Properties predicted by machine learning for real and hypothetical materials (not first-principles results):

| formula | space group | system | method | remark | result |
|---|---|---|---|---|---|
| MnMoTeO6 | P21212 | - | ML-r2SCAN | - | estimated band gap 2.01 eV |
| Pt7S | Fm-3m | (111) surface | ML-r2SCAN | - | adsorption energy of OH by r2SCAN 0.29 eV |
| V2N | P-3m1 | (01-11) surface | ML-r2SCAN | - | work function 4.10 eV |
| TlGaO2 | Pna21 | (110) surface | ML-r2SCAN | - | surface energy 0.59 J/m² |
| orthorhombic LaHg2AgTe4 | Pmn21, no. 31 | La antisite on the Hg site | ML-r²SCAN with HSE06 band edges | further charges may be stable | transition level above valence band (+1/0) 1.05 eV |
| BiOBr monolayer supported on Bi(01-12) | - | - | ML-r²SCAN+rVV10 with HSE06 band edges | this method failed a lab check | electron barrier -0.34 eV |
| cubic Zn3CaF8 | Pm-3m, no. 221 | - | ML-r2SCAN | - | estimated band gap 4.86 eV |
| amorphous 46Ga2O3·38.7SnO2·15.3In2O3 | - | - | ML-r2SCAN | a learned potential made the glass | static dielectric constant 13.3 |
| Fe46Ni30B24 metallic glass | - | - | ML-r2SCAN | a learned potential made the glass | density 7.66 g/cm³ |
| hexagonal BN(0001) deposited on IrBr(001) (P42/ncm) | - | - | ML-r²SCAN+rVV10 | this method failed a lab check | work of separation 0.27 J/m² |
| tetragonal Ga2Tb3 | I4/mcm, no. 140 | - | ML-r2SCAN | - | plasma frequency 1.85 eV |
| cubic common salt(110) slab | Fm-3m, no. 225 | from the bulk band edges | ML-r2SCAN | - | ionization energy 7.11 eV |